## monolayer arsenene on MoSi2(110)
ML-r2SCAN+rVV10 results
unrelaxed work of separation: 1.36 J/m²

## orthorhombic BaRh2Mg3 (Cmcm, #63)
ML-r²SCAN results
estimated band gap: 0.00 eV

## orthorhombic ZrAsS (Pma2, #28)
ML-r²SCAN results
estimated band gap: 0.00 eV

## Cmcm BaPdS2(110)/I-42d CaGeN2(100) stack
ML-r2SCAN+rVV10 results
remark: this method failed a lab check
work of separation: 0.96 J/m²

## orthorhombic HgCd2Te2Se (Cmc21, #36)
an ML model of an optimally tuned hybrid with spin-orbit coupling results
estimated band gap: 1.06 eV

## Sc4Pd3Al (P4/mmm)
ML-r²SCAN results
estimated band gap: 0.00 eV

## interface of ZnxCd1−xSe (x = 0.1875) with GaAs1−xSbx (x = 0.5) on Zn0.125Cd0.875Se(001)
ML-HSE06 + spin-orbit coupling results
remark: this method failed a lab check
hole barrier from the first layer into the second: -1.25 eV

## (1 0 0)-oriented monoclinic CaScInTeSe6 surface (C2, #5)
ML-r2SCAN+rVV10 results
surface energy: 0.37 J/m2

## tetragonal WFe3Pd2 (P4/mmm, #123)
ML-GGA-PBEsol results
phonon-limited resistivity at 300 K: 18.6 μΩ cm

## largely disordered BaW deposited on amorphous Al2O3, with 7 interfacial O atoms per nm²
ML-r²SCAN results
remark: a learned potential made the glass; this method failed a lab check
effective work function: 3.00 eV

## CsBeBr3 (C2221), (001) surface, from the bulk band edges
ML-HSE results
ionization energy: 7.27 eV

## tetragonal SnB8 (I41/amd, #141), neutral B-site vacancy, B-rich
ML-r²SCAN results
formation energy: 2.96 eV

## tetragonal CuIn3P2Te2 (P-4m2, #115), Te on the P site, in the growth that favours it most
ML-r2SCAN+rVV10 with HSE06 band edges results
remark: further charges may be stable
formation energy with Fermi level in mid gap: 0.37 eV

## monoclinic KMnPS3 (P21/m, #11)
ML-r2SCAN+rVV10 results
mean electron effective mass: 1.73 m_e

## cubic Ac2O3 (Ia-3, #206), Ac vacancy diffusion, ion charge: 3, path: the easiest
ML-r2SCAN on a learned potential's paths results
migration barrier: 2.05 eV

## BiOBr monolayer supported on Pd(110)
ML-r2SCAN+rVV10 with HSE06 band edges results
remark: this method failed a lab check
electron barrier: -0.22 eV